Compound	Symmetry	Case	Method	DFT (RPBE) adsorption energy for O* [eV]
Ca3Ga3Sb4Rh8	P4/mmm	(103) surface	ML-RPBE	-0.26